Rough figures, taken from calculations and perturbed at random

Compound & Symmetry & System & Theory & Remark & Result \\
\hline
2H-WSe2 & P63/mmc & N on Se's site next to Re on W's site & approximate HSE & at or just beyond a band edge in HSE06 & donor ionization energy (0/+) 1.38 eV \\
bromellite (BeO) & - & $\mathrm{v_{Be}}$–$\mathrm{B_{Be}}$ complex & approximate HSE & - & (3-/-) CTL below the CBM 1.24 eV \\
wurtzite ZnO & - & $\mathrm{S_{O}}$–$\mathrm{Na_{Zn}}$ complex & approximate HSE & Na_Zn–S_O(+5) can rearrange into a lower defect; the host may rearrange around Na_Zn–S_O(+5); Na_Zn–S_O(+5) may not be converged & (3+/5+) CTL below the CBM 2.22 eV \\
Si$_{2}$N$_{2}$O & Cmc2$_{1}$, orthorhombic & $\mathrm{C_{N}}$–$\mathrm{C_{N}}$ complex & approximate HSE & - & (0/2+) CTL below the CBM 6.22 eV \\